# Values estimated by a neural network for real and hypothetical materials (not first-principles results)

orthorhombic magnesium difluoride (MgF2) (space group Pbcn) by ML-HSE => electronic contribution to the dielectric constant 1.94
orthorhombic Al4InSb5 (space group Cmc21), (5 1 0) face by ML-r²SCAN => E_vac − E_VBM 5.06 eV